Estimates, from a fitted model

# ML-estimated Debye temperature [K]; ML-estimated volume per atom V₀ [Å³/atom]; ML-estimated shear modulus [GPa]
NaBiSeIBr is 140 31.5 10
cobalt lanthanum sulfide Co4La3S13 is 330 19.17 35
iron molybdenum carbide Fe6Mo6C is 460 12.67 110
tantalum titanium manganese nitride Ta8Ti3Mn3N15 is 520 10.39 160
SrCu2As1.11Sb0.89 is 230 20.6 24
HoTl4Cr intermetallic is 160 23.7 26
scandium tin arsenide Sc5Sn2As is 330 21.8 52
LuAl5Ni intermetallic is 460 16.94 68
lutetium cobalt germanide LuCo2Ge2 is 350 15.48 69
cubic calcium europium boride Ca0.92Eu0.08B6 (Pm-3m) is 800 10.34 90
Ni2O is 390 10.00 56
hexagonal LaRh5 intermetallic (P6/mmm) is 320 17.38 70
yttrium manganese telluride Y2Mn4Te11 is 190 27.6 20
LiEuAs0.95P0.05 is 270 22.9 34
AsAl2S5 is 290 22.8 17
HfCrGe is 360 16.13 80
LaO2P2 is 370 17.37 42
I4/mmm Ti4Ir4Ge7 is 350 15.37 78
La2Ni2Pd is 200 20.4 22
FeRu2 intermetallic is 490 13.12 140
TiMnAu2 intermetallic is 240 16.12 49
BeSiAs2 is 460 18.75 60
lanthanum bismuth oxide LaBiO3 is 260 16.50 34
yttrium platinum germanide YPt2Ge2 is 190 18.05 25
LaCd2Pd9 intermetallic is 260 16.77 46
tetragonal CeCr2Si2Al (P4/mmm) is 400 16.67 72
YSn3Pd intermetallic is 220 23.2 32
ZnTe0.3Se0.7 is 260 24.1 27
I-43m Li7Nb3 is 330 17.68 18
GaRuPt intermetallic is 280 14.36 69
Ta0.92Re0.08 intermetallic is 270 17.80 80
P6322 Ta3FeS6 is 310 17.32 61